A fitted model's guesses for known or invented materials (not first-principles results):

Ce3Zr9In4Sn6N8 in R-3m, #166
functional: ML-r²SCAN
E: 138 GPa

BaLa2MgO5 in Immm
functional: ML-r²SCAN shifted to the HSE06 gap
long-wavelength index of refraction: 1.98

BaRb2SiSe3S in P1, #1
functional: ML-r²SCAN+rVV10 and r²SCAN
largest longitudinal piezoelectric stress constant: 0.26 C m⁻²

La5Sn3O in P-4, #81
functional: ML-r²SCAN
hydrostatic bulk modulus: 54 GPa

YNbV3Ni8Bi3O24 in P2_1/c, #14
functional: ML-r²SCAN+U
relative change in magnetic moment per unit volumetric strain, (dM/M)/(dV/V): 0.05

Hf2MoCu4Si4 in Immm
functional: ML-r²SCAN
interband ε_2 at 1.25 eV: 22.9

SrInAgPtS5 in I4/mmm, #139
functional: ML-HSE06+D3
ρ_calc: 6.04 g cm⁻³

CoCeCl6 in P-31c, #163
functional: ML-r²SCAN+U+rVV10
largest atom-resolved magnetic moment: 2.71 Bohr magnetons

film of L10 NbIr(110) on rhombohedral GeTe(11-20)
functional: ML-r²SCAN+rVV10 with HSE06 band edges
remark: this method failed a lab check
Φ_Bp: 0.14 eV

ScVCo2Sb2 in Pmn2_1, #31
functional: ML-r²SCAN
MFA critical temperature T_c: 117 K

Pt2HfIn in Fm-3m, neutral Hf vacancy, Hf-rich
functional: ML-r²SCAN
change in total magnetization: 0.00 Bohr magnetons

Y2PtSO5 in Pca21
functional: ML-r²SCAN
band-gap shift per unit pressure: 5 meV/GPa